- 4H-SiC channel with a Sc0.9Al0.1O1.19N0.51 dielectric: ML-r2SCAN with hybrid band edges (remark: a learned potential made the glass; this method failed a lab check) conduction band offset ΔEc (positive if lower in 4H-SiC) 0.2 eV
- junction between Al0.875In0.125As and AlAs0.4375P0.375Sb0.1875, strained to GaAs (001): ML-HSE06 + SOC (remark: this method failed a lab check) conduction band offset ΔEc (positive if lower in In0.125Al0.875As) -0.2 eV
- Rb3Sm3Te2O12 (Ia-3d): ML-r²SCAN average LTC at 300 K excluding isotope scattering, from r2SCAN Boltzmann transport calculations 3 W/m·K
- a-Ge17Te56S27: ML-r2SCAN with HSE06's shift (remark: a learned potential made the glass; this method failed a lab check) predicted Tauc-plot optical bandgap 0.8 eV
- a-In37Se51S12: ML-r2SCAN with HSE06's shift (remark: a learned potential made the glass; this method failed a lab check) predicted Tauc-plot optical bandgap 1.4 eV
- TiAl(101)/CoSi2(111): ML-r2SCAN+rVV10 (remark: this method failed a lab check) ideal work of separation (W_sep) 3.6 J/m2
- CrAs(10-11) (P6_3mc): ML-r²SCAN E_surf 1.0 J/m2
- orthorhombic perovskite YInO3(1 2 1): an ML model of the study of adsorption in HSE06 (starting from r2SCAN's structures) H adsorption energy (HSE06) -0.6 eV
- CuNi15Pu16N32 (I4/m): ML-r²SCAN G-modulus 88 GPa
- Ca2Be3Cu9TcAu (I-4): ML-r2SCAN, from the Fermi surface directionally averaged Drude plasma energy 3.1 eV
- Ta5Cr2Si3O (Amm2): ML-r²SCAN bulk modulus B0 217 GPa
- Ta3NbO10 (Aem2): ML-r2SCAN and r2SCAN+rVV10 static dielectric constant κ 42
- interface between CuBe and Al2O3: ML-r²SCAN (remark: a learned potential made the glass; this method failed a lab check) effective work function (EWF) 3.9 eV
- Er3NbGe3Ir3 (Pnma): ML-r²SCAN (remark: without LO-TO splitting) top zone-centre optical mode 264 cm-1
- Ni(001) on CeO2(110) (fluorite structure): ML-r2SCAN+rVV10 with HSE06 band edges ΦBn 0.9 eV
- C11H13ClN2O2 (P2_1): ML-HSE predicted E_gap 4.3 eV
- Y8Zn9Ag2Sb2Pt (Immm): ML-r2SCAN+rVV10 bulk modulus B0 82 GPa
- a-Ge23Se30Te47: ML-r2SCAN+rVV10 (remark: a learned potential made the glass) per-atom formation energy 0.0 eV atom⁻¹
- VO2 (Pa-3), neutral vanadium-site vacancy (v_V), V-rich limit: ML-r²SCAN ΔEf 5.9 eV
- BaPdTi2Ge (I4mm): ML-HSE predicted E_gap 0.0 eV
- interface between crystalline W3Al and ZrO2: ML-r²SCAN (remark: a learned potential made the glass; this method failed a lab check) effective work function (EWF) 3.9 eV
- amorphous Y49Si37La14 oxide: ML-r²SCAN (remark: a learned potential made the glass) ΔE_form -3.5 eV atom⁻¹
- Zn7Ga2SbP11 (Cc): ML-r2SCAN and r2SCAN+rVV10 high-frequency dielectric constant ε∞ 11
- Ni(001)/KTaO3(110): ML-r2SCAN+rVV10 with HSE06 band edges ΦBn -0.2 eV